ordered CaTe₀.₁₂₅S₀.₈₇₅ (P2₁/c), S vacancy (v_{S}) diffusion, ion charge: 2, path: the easiest
functional: ML-r²SCAN on a learned potential's paths
migration barrier E_m: 2.04 eV

GaN (gallium nitride) (P-62m), N vacancy (v_{N}) diffusion, path: the easiest
functional: ML-r²SCAN on a learned potential's paths
migration barrier E_m: 2.54 eV

LaRh₂Zn₂Cu intermetallic (P4/mmm), Rh diffusing interstitially, path: the easiest
functional: ML-r²SCAN on a learned potential's paths
migration barrier E_m: 0.78 eV

VO(OH) (Pc), V migration by the vacancy mechanism, charge: 2, path: the easiest
functional: ML-HSE06 on a learned potential's paths
migration barrier E_m: 1.80 eV

EuSBr (P4/nmm), Br diffusing interstitially, path: the easiest
functional: ML-r²SCAN+rVV10 on a learned potential's paths
migration barrier E_m: 0.07 eV

ordered ZnTe₀.₂Se₀.₈ (I-4), Se diffusing interstitially, path: the easiest
functional: ML-r²SCAN+rVV10 on a learned potential's paths
migration barrier E_m: 0.41 eV

ordered Mg₀.₁₂₅Zn₀.₈₇₅Te (P3m1), Mg diffusing interstitially, ion charge: 2, path: the easiest
functional: ML-HSE06 on a learned potential's paths
migration barrier E_m: 0.60 eV

Hf₂S (hafnium sulfide) (P6₃/mmc), S vacancy (v_{S}) diffusion, path: the easiest
functional: ML-r²SCAN on a learned potential's paths
migration barrier E_m: 3.16 eV

In₂Ga₄O₉ (indium gallium oxide) (Pccm), O vacancy (v_{O}) diffusion, ion charge: -2, path: the easiest
functional: ML-HSE06 on a learned potential's paths
migration barrier E_m: 1.00 eV

La₁₂Ta₂As₁₀Se₅ (P1), Se diffusing interstitially, path: the easiest
functional: ML-r²SCAN+rVV10 on a learned potential's paths
migration barrier E_m: 0.93 eV

Ni₁₆S₇ (nickel sulfide) (I-43m), S vacancy (v_{S}) diffusion, path: the easiest
functional: ML-r²SCAN on a learned potential's paths
migration barrier E_m: 1.35 eV

RbLiPu2S4 (Cmcm), S migration by the vacancy mechanism, charge: -2, path: the easiest
functional: ML-HSE06 on a learned potential's paths
migration barrier E_m: 1.06 eV

HfZr3O8 (P-1), O migration by the vacancy mechanism, charge: -2, path: the easiest
functional: ML-HSE06 on a learned potential's paths
migration barrier E_m: 0.79 eV

Bi₂Te₃ (bismuth telluride) (R-3m), Te diffusing interstitially, path: the easiest
functional: ML-r²SCAN+rVV10 on a learned potential's paths
migration barrier E_m: 0.59 eV

NaPO₃ (P-1), O vacancy (v_{O}) diffusion, ion charge: -2, path: the easiest
functional: ML-r²SCAN on a learned potential's paths
migration barrier E_m: 0.65 eV

TaB₆ (tantalum boride) (P3m1), B vacancy (v_{B}) diffusion, path: the easiest
functional: ML-r²SCAN on a learned potential's paths
migration barrier E_m: 1.05 eV